Machine-learning estimates, not calculations

Formula & Symmetry & System & Theory & Pair binding energy (isolated defects minus complex) for E_F at midgap [eV] \\
\hline
wurtzite GaN & P63mc & Na on Ga's site next to a vacancy of Ga & ML-predicted HSE & 1.02 \\